These calculated values have been blurred a little, so none is exact.

For the separation work for P4/nmm TmOI(001) on top of I-42m Cu2CdSnS4(001), the approximate r²SCAN+rVV10 value is 0.30 J/m².
In the approximate r²SCAN+rVV10 description of Pmc21 AlInN2(100) [wurtzite (11-20)] on top of F-43m CdS(110), the separation work is 1.3 J/m².
The value we adopt for the approximate r²SCAN+rVV10 separation work of Pm-3m RuAl(110) on top of P63/mcm Ti5Si3(10-10) is 5.0 J/m².
The approximate r²SCAN+rVV10 functional places the separation work for Pm-3m LaAlO3(110) on R-3m GeSb2Te4(0001) at about 0.55 J/m².
For Cu(111) on BaO(110) (rock salt structure) (remark: this method failed a lab check: a work of adhesion's change between two substrates), the ideal work of separation (W_sep) at the approximate r²SCAN+rVV10 level of theory is 1.09 J/m².
Result for a Bi(0001) coating on OsB2(110), approximate r²SCAN+rVV10 level, ideal work of separation (W_sep): about 1.12 J/m².
The separation work that approximate r²SCAN+rVV10 assigns to P6/mmm LaGa2(10-11) on Cmc21 MoP2(111) is about 2.08 J/m².
In approximate r²SCAN+rVV10, the separation work associated with Fm-3m Ag(100) on top of P42/nmc ZrO2(001) (remark: this method failed a lab check: work of separation) is 1.16 J/m².
Approximate r²SCAN+rVV10 separation work for Cm ScAl3N4(010) [wurtzite (11-20)] on top of R-3m YOF(0001): about 0.65 J/m².
Question: For R-3m Pt2Te3(0001) on top of Cmc21 Cs2Se3(110) (remark: this method failed a lab check: work of separation), what is the separation work in approximate r²SCAN+rVV10? Answer: 0.7 J/m².
Modelling Pm-3m NbIr3(111) on top of Pnma NdBO3(011) (remark: this method failed a lab check: work of separation) with approximate r²SCAN+rVV10, one finds that the separation work is about 1.25 J/m².
The approximate r²SCAN+rVV10 number for the separation work of R-3c Ga2O3(01-12) on top of P2/c ScNbO4(010) is about 2.16 J/m².
Our approximate r²SCAN+rVV10 estimate of the ideal work of separation (W_sep) for an In(101) coating on NaTaO3(001) (remark: this method failed a lab check: a work of adhesion's change between two substrates) is about 1.0 J/m².
If approximate r²SCAN+rVV10 is used for P63/mmc MoSe2(0001) on top of P63/mmc MoS2(0001), the resulting separation work is 0.02 J/m².
